Estimates for ideal, clean interfaces

Pb<sub>2</sub>OClF(010) covered by cubic CuI(110)
functional: ML-estimated r²SCAN+rVV10
interfacial work of separation: 0.21 J m⁻²

Pbam Ti9Se2(010) on P21/c ZrO2(11-1)
functional: ML-estimated r²SCAN+rVV10
remark: this method failed a lab check: work of separation
interfacial work of separation: 2.12 J m⁻²

Ba<sub>3</sub>V<sub>2</sub>O<sub>8</sub>(0001) covered by Li(100)
functional: ML-estimated r²SCAN+rVV10
remark: this method failed a lab check: work of separation
interfacial work of separation: 0.9 J m⁻²

R-3m NaHoS2(0001) on P63/mmc SrIn2P2(0001)
functional: ML-estimated r²SCAN+rVV10
interfacial work of separation: 0.9 J m⁻²

MoB(110) (α-MoB structure)/CoAl(110) interface
functional: ML-estimated r²SCAN+rVV10
remark: this method has passed no lab check, and failed one on pairs that react
interfacial work of separation: 4.02 J m⁻²

Sn(110) covered by Y<sub>5</sub>Ge<sub>3</sub>(10-10)
functional: ML-estimated r²SCAN+rVV10
interfacial work of separation: 2.16 J m⁻²

Fm-3m ThP(100) on P-3m1 CaMg2Bi2(0001)
functional: ML-estimated r²SCAN+rVV10
remark: this method failed a lab check: work of separation
interfacial work of separation: 1.2 J m⁻²

Co<sub>2</sub>B(211) covered by CuMnAs(001)
functional: ML-estimated r²SCAN+rVV10
interfacial work of separation: 3.59 J m⁻²

TeO<sub>3</sub>(10-11) covered by NaBr(100)
functional: ML-estimated r²SCAN+rVV10
interfacial work of separation: 0.54 J m⁻²

Fe<sub>2</sub>B(211) covered by ZrN(100)
functional: ML-estimated r²SCAN+rVV10
interfacial work of separation: 2.84 J m⁻²

GdScO<sub>3</sub>(100) covered by Sc<sub>3</sub>InN(110)
functional: ML-estimated r²SCAN+rVV10
remark: this method failed a lab check: work of separation
interfacial work of separation: 1.89 J m⁻²

SrV<sub>2</sub>O<sub>6</sub>(100) covered by Pd<sub>2</sub>Si(10-10)
functional: ML-estimated r²SCAN+rVV10
remark: this method failed a lab check: work of separation
interfacial work of separation: 0.94 J m⁻²

Ta(110) covered by Cr<sub>3</sub>C<sub>2</sub>(001)
functional: ML-estimated r²SCAN+rVV10
interfacial work of separation: 5.69 J m⁻²

Fe<sub>2</sub>B(101) covered by Pr(0001)
functional: ML-estimated r²SCAN+rVV10
interfacial work of separation: 3.07 J m⁻²

Ag(111) covered by Tl(0001)
functional: ML-estimated r²SCAN+rVV10
interfacial work of separation: 1.41 J m⁻²

F-43m InSb(110) on I4/mmm Li2CN2(101)
functional: ML-estimated r²SCAN+rVV10
interfacial work of separation: 0.34 J m⁻²